Predictions of a model fitted to DFT for known or invented materials:

We ran ML-HSE06 hybrid DFT on orthorhombic Al4SrBaO8 (Imm2) and found that its total (electronic + ionic) dielectric constant is 9.9.
When AgGaSiTe4 (I-4) is calculated with ML-r2SCAN meta-GGA, the total (electronic + ionic) dielectric constant is 11.7.
We ran ML-r2SCAN and HSE06 on NaLi17O9 (Imm2) and found that its total (electronic + ionic) dielectric constant is 8.6.
We ran ML-HSE06 hybrid DFT on cubic Ca3Ba6AsI3N4 (Pm-3m) and found that its total (electronic + ionic) dielectric constant is 38.2.
When triclinic Bi2Sb2IrPtO12 (P-1) is calculated with ML-r2SCAN+U and HSE06, the total (electronic + ionic) dielectric constant is 21.3.
When cubic Al6O10 (P4332) is calculated with ML-r2SCAN and HSE06, the total (electronic + ionic) dielectric constant is 8.4.
When orthorhombic CoBiAgF6 (Amm2) is calculated with ML-r2SCAN+U and HSE06, the total (electronic + ionic) dielectric constant is 14.2.
When orthorhombic Mo3NaKO10 (Pnma) is calculated with ML-PBEsol+U, the total (electronic + ionic) dielectric constant is 12.9.
When triclinic Nb4TiCe3O12N4 (P1) is calculated with ML-HSE06 hybrid DFT, the total (electronic + ionic) dielectric constant is 48.7.
When orthorhombic GdAgO2 (Pnma) is calculated with ML-r2SCAN, with HSE06's ε∞, the total (electronic + ionic) dielectric constant is 14.0.
When trigonal ScZn2LiS4 (P3m1) is calculated with ML-r2SCAN and r2SCAN+rVV10, the total (electronic + ionic) dielectric constant is 12.0.
When orthorhombic Rh2CaSe4 (Pnma) is calculated with ML-r2SCAN and r2SCAN+rVV10, the total (electronic + ionic) dielectric constant is 20.3.
We ran ML-r2SCAN meta-GGA on GdSn2F11 (Ibam) and found that its total (electronic + ionic) dielectric constant is 6.20.
We ran ML-HSE06 hybrid DFT on monoclinic GaCuP4 (Pc) and found that its total (electronic + ionic) dielectric constant is 10.9.
We ran ML-r2SCAN and r2SCAN+rVV10 on orthorhombic SiGeH6Cl2 (Cmc21) and found that its total (electronic + ionic) dielectric constant is 4.45.
We ran ML-r2SCAN and r2SCAN+rVV10 on monoclinic AmNaRb2Cl6 (C2/m) and found that its total (electronic + ionic) dielectric constant is 6.9.
When monoclinic Ho4SrGe5O17 (P21/m) is calculated with ML-r2SCAN0, the total (electronic + ionic) dielectric constant is 9.4.
We ran ML-r2SCAN meta-GGA on MgZnSi2P4 (I-4) and found that its total (electronic + ionic) dielectric constant is 10.7.
When trigonal Al2La6GeS14 (P3) is calculated with ML-r2SCAN meta-GGA, the total (electronic + ionic) dielectric constant is 16.5.
When orthorhombic In2B3As3P2 (Pnma) is calculated with ML-HSE06+D3, the total (electronic + ionic) dielectric constant is 12.0.
When triclinic SrTlCl3 (P1) is calculated with ML-r2SCAN meta-GGA, the total (electronic + ionic) dielectric constant is 9.6.
We ran ML-r2SCAN and HSE06 on LiCu2O2 (Pnma) and found that its total (electronic + ionic) dielectric constant is 10.6.
We ran ML-r2SCAN and r2SCAN+rVV10 on rhombohedral ordered Ga0.5Al0.5Sb (R3m) and found that its total (electronic + ionic) dielectric constant is 13.7.
When tetragonal Ba16As7PSe4 (I-42d) is calculated with ML-r2SCAN and r2SCAN+rVV10, the total (electronic + ionic) dielectric constant is 21.2.
We ran ML-r2SCAN+U and HSE06 on triclinic Mn22P2O47 (P1) and found that its total (electronic + ionic) dielectric constant is 13.0.
When orthorhombic MgSb2Se2S2 (Pmm2) is calculated with ML-r2SCAN and r2SCAN+rVV10, the total (electronic + ionic) dielectric constant is 58.1.
We ran ML-r2SCAN meta-GGA on orthorhombic TcY3O7 (Amm2) and found that its total (electronic + ionic) dielectric constant is 24.7.
We ran ML-r2SCAN and r2SCAN+rVV10 on monoclinic HgAsS2Br (P21/m) and found that its total (electronic + ionic) dielectric constant is 32.5.
When tetragonal ZnSnS2 (I-42d) is calculated with ML-r2SCAN meta-GGA, the total (electronic + ionic) dielectric constant is 20.4.
When YTiO3 (Pnma) is calculated with ML-PBEsol+U, the total (electronic + ionic) dielectric constant is 19.6.
When Li3AsSe3 (Pna21) is calculated with ML-r2SCAN meta-GGA, the total (electronic + ionic) dielectric constant is 8.9.
We ran ML-r2SCANh on monoclinic WAlAuO6 (C2/m) and found that its total (electronic + ionic) dielectric constant is 11.9.